Estimates, from a fitted model

Columns: ML-estimated volume per atom [Å³]; ML-estimated thermal conductivity [W/(m K)]; ML-estimated θ_D [K]; ML-estimated bulk modulus B [gigapascals]; ML-estimated melting point T_m [K]
CdSe0.1S0.9, 25.2 5.5 212 60 1581
Mn3Cu0.61C0.39N0.86, 11.42 12 491 141 1454
Pr3Rb6Sb5, 41.1 0.9 143 20.9 1195
B7Ba3IO13, 13.75 2.3 358 55 1368
Co2TcAs2H4O7, 11.61 1.7 330 52 929
O9RbS2V, 14.13 2.0 321 25.2 820
Gd3O7Ta, 13.66 1.2 413 142 2427
Al3Cl3H14O15P2, 10.53 1.7 437 32.2 681
Ho5Se7, 25.5 2.6 228 69 1947
Ba2NdSbSe5, 30.4 0.56 198 43.1 1405
Fe4CoPB1.5Al0.5, 10.11 9 499 192 1559
I4OSn4Te9, 35.2 0.46 131 20.9 676
Gd5Li2O20Ru2Yb5, 12.59 2.2 391 143 1961
Si3H3ClN2O, 14.44 4.3 357 19.8 676
K3LaO15Si6 (Pbam, No. 55), 14.91 1.9 467 56 1445
Ba3Na0.95Li0.05IrO6, 16.03 1.5 294 84 1569
Cu3HoMg4O12, 10.03 3.9 575 155 1476
CaCr2K2O8, 15.42 2.1 335 38.9 1161
GaLiBr4, 29.5 1.0 154 13.9 542
BSe8Ta4, 20.4 1.8 220 75 1730
K4NiS8Sb2 (Ibam, No. 72), 26.9 1.0 210 22.4 871
Pt2Zr, 17.01 14 248 199 2203
Co7SiY3, 15.16 3.3 361 123 1529
Mg2H3Br, 13.89 3.6 417 35.7 966
CsLa3Cu2As4O17, 15.20 2.2 329 62 1500
BS3, 20.5 5.2 253 14.5 584
LaBiS2Cl2, 25.5 0.62 218 45.5 1134
CuSe2Tm, 22.8 1.5 223 60 1482
HK2O11Si4Yb, 13.76 3.0 424 58 1415
C10H3Br2Cl2NiP2, 17.18 3.1 212 12.8 633
BiCl6Cs2Li, 30.3 0.39 170 19.9 830
H10Na8O32P8Te (P-1, No. 2), 11.36 1.4 408 35.6 785